Estimated by a model fitted to DFT

At the ML-estimated r2SCAN+rVV10 level, Pnma Sr2Si(010) on Fm-3m Mg2Sn(111) shows a work of separation of 1.17 J/m².

At the ML-estimated r2SCAN+rVV10 level, Fm-3m Rh2P(110) on Fm-3m ZrN(100) shows a work of separation of 2.52 J/m².

According to ML-estimated r2SCAN+rVV10, Pm-3m Ti3AlN(100) on P6/mmm VB2(10-12) has a work of separation of 4.48 J/m².

At the ML-estimated r2SCAN+rVV10 level, a film of YGa2(0001) on cubic hafnium oxide (111) (remark: this method failed a lab check: work of separation) shows a work of separation of 1.49 J/m².

At the ML-estimated r2SCAN+rVV10 level, a film of tantalum trisulfide (10-1) on vanadium(100) shows a work of separation of 3.47 J/m².

At the ML-estimated r2SCAN+rVV10 level, Pm-3m VTc(111) on P63mc CdSe(0001)A (remark: this method failed a lab check: work of separation) shows a work of separation of 2.37 J/m².

At the ML-estimated r2SCAN+rVV10 level, a film of tantalum diboride (10-12) on tin disulfide (0001) (remark: this method failed a lab check: work of separation) shows a work of separation of 2.13 J/m².

According to ML-estimated r2SCAN+rVV10, P-3m1 PtTe2(0001) on F-43m BAs(111)B (remark: this method failed a lab check: work of separation) has a work of separation of 0.45 J/m².

According to ML-estimated r2SCAN+rVV10, a film of holmium monotelluride (100) on Cu2ZnGeTe4(100) (remark: this method failed a lab check: work of separation) has a work of separation of 0.84 J/m².

At the ML-estimated r2SCAN+rVV10 level, CuAu(101) in contact with Al-terminated titanium aluminum carbide 312 (0001) (312 MAX structure) (remark: this method has passed no lab check, and failed one on pairs that react) shows a work of separation of 2.9 J/m².

At the ML-estimated r2SCAN+rVV10 level, a film of bismuth iridate (100) on iron(110) shows a work of separation of 2.3 J/m².

According to ML-estimated r2SCAN+rVV10, a film of Ti3AlN(110) on strontium pyroniobate (010) (remark: this method failed a lab check: work of separation) has a work of separation of 3.33 J/m².

According to ML-estimated r2SCAN+rVV10, magnesium(0001) in contact with niobium carbide (110) (rock salt structure) (remark: this method has passed no lab check, and failed one on pairs that react) has a work of separation of 2.84 J/m².

At the ML-estimated r2SCAN+rVV10 level, a film of tungsten disilicide (101) on c-BN(110) (remark: this method failed a lab check: work of separation) shows a work of separation of 1.63 J/m².

At the ML-estimated r2SCAN+rVV10 level, Pm-3n Nb3Te(111) on Pm-3m RuAl(111) shows a work of separation of 6.07 J/m².

According to ML-estimated r2SCAN+rVV10, Pa-3 RuTe2(110) on P-3m1 Tm2O2S(0001) has a work of separation of 0.56 J/m².

At the ML-estimated r2SCAN+rVV10 level, I-42d SiO2(100) on Pnma Ca2Ge(001) shows a work of separation of 2.96 J/m².

According to ML-estimated r2SCAN+rVV10, a film of V3B2(201) on SrHg(100) has a work of separation of 1.94 J/m².

According to ML-estimated r2SCAN+rVV10, Fm-3m LaMg3(100) on Fm-3m Ac(110) has a work of separation of 1.49 J/m².

At the ML-estimated r2SCAN+rVV10 level, a film of ruthenium(10-11) on tetragonal germanium dioxide (100) (remark: this method failed a lab check: work of separation) shows a work of separation of 1.49 J/m².

According to ML-estimated r2SCAN+rVV10, a film of dimolybdenum boride (101) on lutetium titanate (100) (remark: this method failed a lab check: work of separation) has a work of separation of 1.65 J/m².

According to ML-estimated r2SCAN+rVV10, C2/m Ni3Sn4(100) on P-3m1 AgScSe2(10-14) (remark: this method failed a lab check: work of separation) has a work of separation of 1.7 J/m².

According to ML-estimated r2SCAN+rVV10, Pnma Cr3C(001) on C2/c BiVO4(110) (remark: this method failed a lab check: work of separation) has a work of separation of 2.06 J/m².

According to ML-estimated r2SCAN+rVV10, Pm-3m BaSnO3(110) on P21/c Ca3WO6(001) has a work of separation of 1.44 J/m².

According to ML-estimated r2SCAN+rVV10, R-3m Bi4Se3(0001) on Cmcm Hf3AlN(001) has a work of separation of 2.35 J/m².

At the ML-estimated r2SCAN+rVV10 level, I4/mmm WSi2(110) on Pnma Ru2Si(001) shows a work of separation of 4.13 J/m².

According to ML-estimated r2SCAN+rVV10, a film of tin diselenide (0001) on gallium borate (10-11) has a work of separation of 0.29 J/m².

According to ML-estimated r2SCAN+rVV10, CuAu(101) on Y-ended YB2(0001) (aluminium diboride structure) (remark: this method has passed no lab check, and failed one on pairs that react) has a work of separation of 3 J/m².

According to ML-estimated r2SCAN+rVV10, a film of scandium(III) sulfide (001) on neodymium aluminate (11-20) has a work of separation of 1.03 J/m².

At the ML-estimated r2SCAN+rVV10 level, a film of lanthanum oxychloride (001) on potassium magnesium fluoride (100) shows a work of separation of 0.42 J/m².

According to ML-estimated r2SCAN+rVV10, a film of hexagonal niobium nitride (10-11) on fcc cobalt(110) has a work of separation of 3.76 J/m².

At the ML-estimated r2SCAN+rVV10 level, a film of MnIr(110) on cobalt distannide (100) shows a work of separation of 2.79 J/m².